Estimates, from a fitted model

For each compound: ML-estimated highest optical mode frequency [cm⁻¹]; ML-estimated linear coefficient of thermal expansion [10⁻⁶/K]; ML-estimated melting point [kelvins]
RbY(NH$_{2}$)$_{4}$: 3400, 20.3, 690
Lu$_{2}$Mo$_{2}$N$_{3}$: 640, 8.1, 2244
Ca$_{4}$Ta$_{2}$O$_{9}$: 800, 10.7, 2350
NbK$_{3}$S$_{4}$: 450, 32.2, 1138
In$_{1.85}$S$_{3}$Bi$_{0.15}$: 350, 13.3, 1214
SrPd$_{2}$Se$_{5}$: 250, 12.8, 1095
Zn0.43Ni0.57CO3: 1500, 12.3, 1252
Rb$_{3}$Si(NO$_{3}$)F$_{6}$: 1400, 32.7, 628
Co2PHO5: 2600, 9.1, 1214
SmSb₃(GaO₃)₄: 810, 8.1, 1359
CrCu(BaS$_{3}$)$_{2}$: 440, 15.3, 1268
INTe$_{2}$: 690, 26.5, 556
SbOF$_{3}$: 970, 18.9, 694
LaCu$_{0.679}$Ag$_{0.291}$Sb$_{2}$: 160, 15.1, 1394
SnGeN: 550, 10.4, 870
K$_{2}$Si$_{3}$GeO$_{9}$: 1100, 11.0, 1392
Mg$_{2}$BClO$_{3}$: 1500, 10.8, 1650
CeMgGeH: 870, 15.1, 1390
Cu$_{1.9}$Mn$_{0.1}$Fe$_{7}$O$_{11}$ (C2/m): 690, 8.9, 1541
zirconium tetrabromide (ZrBr$_{4}$): 290, 29.2, 593
KNaGe2O5: 930, 14.6, 1151
CuSb$_{2}$SeBr$_{2}$O$_{12}$: 920, 18.2, 777
Cs$_{2}$Fe$_{6}$Te$_{13}$Si$_{3}$: 430, 17.5, 980
Ti$_{2}$Al$_{0.06}$Cu$_{0.94}$N: 580, 9.6, 1809
K$_{4}$MgP$_{2}$: 410, 30.0, 993
Nd$_{6}$Tl$_{2}$N$_{3}$ClO$_{7}$: 740, 11.8, 1696
TiAl$_{4}$O$_{8}$: 880, 7.0, 2087
Ca$_{0.6}$Sr$_{1.4}$Cr$_{17}$N$_{2.6}$: 560, 10.6, 1721
Zr$_{0.85}$Hf$_{0.15}$As$_{2}$ (Pnma): 270, 11.0, 1769
Ba$_{4}$Sb$_{2}$O$_{9}$: 720, 12.6, 1970
FeInSbO$_{5}$: 750, 6.9, 1678
Fe$_{0.92}$Cr$_{0.08}$PSe$_{3}$: 510, 12.8, 1014